Within ML-r²SCAN, barium aluminosilicate [No. 14] (at 300 kelvin) is found to have a lattice thermal conductivity of 3.52 W/(m K).